Rough figures, taken from calculations and perturbed at random

| formula | space group | system | method | remark | result |
|---|---|---|---|---|---|
| bixbyite In2O3 | Ia-3 | W_In-H_i pair | approximate HSE06 | at or just beyond a band edge in HSE06 | +3/+1 ionization level above the VBM 2.89 eV |
| diamond cubic Si | - | As in place of one Si atom next to substitutional Sb on the Si sublattice | approximate HSE06 | - | +2/+1 charge-state transition energy above the VBM 0.88 eV |
| zircon-type HfSiO4 | - | V_Si-H_i complex | approximate HSE06 | the host may rearrange around v_Si–H_i(0) | thermodynamic 0/-3 level above the valence band 2.66 eV |
| zinc-blende ZnS | F-43m | Ag on Zn's site | approximate HSE06 | - | energy of the +1/0 transition above the valence band top 0.43 eV |
| rutile GeO2 | - | nitrogen on the oxygen site beside a F_O substitution | approximate HSE06 | F_O–N_O(+6) may not be converged; F_O–N_O(+4) may not be converged; the host may rearrange around F_O–N_O(+6) | location of ε(+6/+4) above the valence band edge -0.21 eV |
| wurtzite GaN | - | nearest-neighbour configuration of the Li-on-Ga substitution and C occupying one Ga site | approximate HSE06 | - | transition level above valence band (+1/0) 1.05 eV |
| 4H-SiC | - | P_Si-P_Si pair | approximate HSE06 | - | E(+2/+1) − E_VBM 2.32 eV |
| zinc-blende GaAs | - | S on As's site next to S on As's site | approximate HSE06 | the host may rearrange around S_As–S_As(0) | E(+2/0) − E_VBM 1.43 eV |
| Hf0.5Zr0.5O2 in hafnia's polar orthorhombic form, with Hf and Zr in alternate (001) planes | - | Y substituting for Hf | approximate HSE06 | the host may rearrange around Y_Hf(+1) | ε(+1/0) above the valence band maximum 0.25 eV |
| alpha-quartz SiO2 | P3221 | first-neighbour pair formed by a single Mg atom replacing Si and Sn occupying one Si site | approximate HSE06 | - | E(-1/-2) − E_VBM 3.43 eV |
| hexagonal BN | - | nearest-neighbor pair of a vacant N site and a C_B substitution | approximate HSE06 | C_B–v_N can rearrange into a lower defect | ε(+1/0) − E_V 2.28 eV |
| zinc-blende AlAs | F-43m | 1NN complex of the Al monovacancy with interstitial H | approximate HSE06 | v_Al–H_i can rearrange into a lower defect | transition level above valence band (0/-1) 1.06 eV |